Ba14CuPt3Rh4 in P-31m; ML-r2SCAN; formation enthalpy -0.35 eV per atom
ZnNi$_{4}$ in I4/m; ML-r2SCAN, quasi-harmonic to first order; mean linear thermal expansion coefficient at 300 K from r2SCAN 12.2 ×10⁻⁶ K⁻¹
amorphous SiO$_{2}$/HfO$_{2}$ gate stack with 75% Zr–25% Pa oxide dipole layer; ML-r2SCAN (remark: a learned potential made the glass; this method failed a lab check; the HfO2 is largely crystalline); threshold-voltage change (ΔV$_{TH}$) -0.096 V
amorphous 51.8SnO$_{2}$·20.5In$_{2}$O$_{3}$·27.7ZnO; ML-r2SCAN+rVV10 (remark: a learned potential made the glass); E$_{form}$ -1.73 eV per atom